Rough figures, taken from calculations and perturbed at random

Compound; Space group; Case; Method; Remark; Result
baddeleyite-type HfO2; -; Ba_Hf substitutional defect adjacent to the F interstitial; approximate HSE06; "Ba_Hf–F_i can rearrange into a lower defect; the host may rearrange around Ba_Hf(0); the host may rearrange around F_i(0); F_i can rearrange into a lower defect"; binding energy in the neutral charge state 1.78 eV
θ-Al2O3; C2/m; Ga_Al-Mg_Al pair; approximate HSE06; -; binding energy (positive if they attract) (Fermi level at mid-gap) 0.03 eV
α-quartz SiO2; -; vacant O site and Mg occupying one Si site on neighbouring sites; approximate HSE06; "the host may rearrange around Mg_Si–v_O(+2); a lower state of Mg_Si–v_O(+2) may be missing; Mg_Si–v_O(+2) may not be converged; the host may rearrange around Mg_Si(0)"; energy lowering upon pairing, Mg_Si(0) + v_O(+2) → Mg_Si–v_O(+2) 2.73 eV
wurtzite GaN; P63mc; Sn_Ga substitution beside substitutional As on the N sublattice; approximate HSE06; -; binding energy evaluated at mid-gap -0.18 eV